{"compound": "a-SiTeSe3", "method": "ML-HSE06", "remark": "a learned potential made the glass", "estimated gap without tail states [eV]": 2.10}
{"compound": "a-Si24.7Ti7.3Mg4.4O54.1N9.5", "method": "ML-r2SCAN", "remark": "a learned potential made the glass", "estimated gap with tail states [eV]": 2.34}
{"compound": "a-Si21.8Ta12.1Mg1.8O41.8N22.5", "method": "ML-r2SCAN", "remark": "a learned potential made the glass", "estimated gap with tail states [eV]": 2.45}
{"compound": "a-Al17.3Si13.9La4.5Sr1.9O62.4", "method": "ML-r2SCAN", "remark": "a learned potential made the glass", "estimated gap with tail states [eV]": 4.31}
{"compound": "amorphous silicon-selenium-sulfur (54 at.% Si, 12 at.% Se and 34 at.% S)", "method": "ML-r2SCAN+D3", "remark": "a learned potential made the glass", "estimated gap without tail states [eV]": 1.94}
{"compound": "a-Si21.1La13.2Y1.4O64.2", "method": "ML-r2SCAN", "remark": "a learned potential made the glass", "estimated gap with tail states [eV]": 4.57}
{"compound": "a-Al17.6Y11.5Si9.2O61.8", "method": "ML-r2SCAN", "remark": "a learned potential made the glass", "estimated gap with tail states [eV]": 4.45}
{"compound": "amorphous Al56Si25Ti19 oxide", "method": "ML-r2SCAN", "remark": "a learned potential made the glass", "estimated gap with tail states [eV]": 3.14}
{"compound": "amorphous Ta55Si34Cu11 oxide", "method": "ML-HSE06", "remark": "a learned potential made the glass", "estimated gap with tail states [eV]": 4.76}
{"compound": "amorphous arsenic-antimony-tellurium-selenium (18 at.% As, 7 at.% Sb, 12 at.% Te and 63 at.% Se)", "method": "ML-r2SCAN+D3", "remark": "a learned potential made the glass", "estimated gap without tail states [eV]": 1.32}
{"compound": "amorphous gallium-antimony-sulfur (11 at.% Ga, 6 at.% Sb and 83 at.% S)", "method": "ML-HSE06", "remark": "a learned potential made the glass", "estimated gap without tail states [eV]": 2.20}
{"compound": "amorphous germanium-silicon-arsenic-antimony-selenium (11 at.% Ge, 15 at.% Si, 33 at.% As, 34 at.% Sb and 7 at.% Se)", "method": "ML-r2SCAN+D3", "remark": "a learned potential made the glass", "estimated gap without tail states [eV]": 1.18}
{"compound": "a-Si29.4Y3.1Mg2.1O65.5", "method": "ML-HSE06", "remark": "a learned potential made the glass", "estimated gap with tail states [eV]": 5.96}
{"compound": "amorphous germanium-silicon-selenium (9 at.% Ge, 3 at.% Si and 88 at.% Se)", "method": "ML-r2SCAN+D3", "remark": "a learned potential made the glass", "estimated gap without tail states [eV]": 1.72}
{"compound": "amorphous germanium-antimony-sulfur (17 at.% Ge, 24 at.% Sb and 59 at.% S)", "method": "ML-HSE06", "remark": "a learned potential made the glass", "estimated gap without tail states [eV]": 2.49}
{"compound": "amorphous Si29S71", "method": "ML-HSE06", "remark": "a learned potential made the glass", "estimated gap without tail states [eV]": 3.86}
{"compound": "amorphous Al84Y16 oxide", "method": "ML-r2SCAN", "remark": "a learned potential made the glass", "estimated gap with tail states [eV]": 4.20}
{"compound": "amorphous Si68Mg32 oxynitride with 34% N", "method": "ML-r2SCAN", "remark": "a learned potential made the glass", "estimated gap with tail states [eV]": 3.39}
{"compound": "amorphous silicon-selenium (13 at.% Si and 87 at.% Se)", "method": "ML-HSE06", "remark": "a learned potential made the glass", "estimated gap without tail states [eV]": 2.40}
{"compound": "a-Al23.6Si9.9La4.6O62", "method": "ML-HSE06", "remark": "a learned potential made the glass", "estimated gap with tail states [eV]": 5.50}
{"compound": "amorphous Se52Al34Ti14 oxide", "method": "ML-r2SCAN", "remark": "a learned potential made the glass", "estimated gap with tail states [eV]": 2.97}
{"compound": "a-Al25.7Sr13.5Mg4.4O56.4", "method": "ML-HSE06", "remark": "a learned potential made the glass", "estimated gap with tail states [eV]": 4.83}
{"compound": "amorphous antimony-sulfur (28 at.% Sb and 72 at.% S)", "method": "ML-r2SCAN+D3", "remark": "a learned potential made the glass", "estimated gap without tail states [eV]": 1.41}
{"compound": "amorphous antimony-tellurium-selenium (14 at.% Sb, 30 at.% Te and 56 at.% Se)", "method": "ML-HSE06", "remark": "a learned potential made the glass", "estimated gap without tail states [eV]": 1.35}
{"compound": "amorphous Ta46Sc32As14Ti8 oxide", "method": "ML-HSE06", "remark": "a learned potential made the glass", "estimated gap with tail states [eV]": 4.60}
{"compound": "amorphous germanium-silicon-sulfur (3 at.% Ge, 7 at.% Si and 90 at.% S)", "method": "ML-HSE06", "remark": "a learned potential made the glass", "estimated gap without tail states [eV]": 3.34}
{"compound": "amorphous indium-selenium (18 at.% In and 82 at.% Se)", "method": "ML-HSE06", "remark": "a learned potential made the glass", "estimated gap without tail states [eV]": 1.75}
{"compound": "amorphous silicon-arsenic-tellurium-selenium (10 at.% Si, 37 at.% As, 23 at.% Te and 30 at.% Se)", "method": "ML-HSE06", "remark": "a learned potential made the glass", "estimated gap without tail states [eV]": 1.88}
{"compound": "a-Si27.4Ti10.1O37.5N25", "method": "ML-HSE06", "remark": "a learned potential made the glass", "estimated gap with tail states [eV]": 2.96}
{"compound": "a-Si18.3Ta13.1Mg3.1O51N14.4", "method": "ML-HSE06", "remark": "a learned potential made the glass", "estimated gap with tail states [eV]": 3.63}
{"compound": "a-Al30.9Mg11.4O57.7", "method": "ML-r2SCAN", "remark": "a learned potential made the glass", "estimated gap with tail states [eV]": 3.86}
{"compound": "amorphous silicon-selenium (8 at.% Si and 92 at.% Se)", "method": "ML-HSE06", "remark": "a learned potential made the glass", "estimated gap without tail states [eV]": 2.33}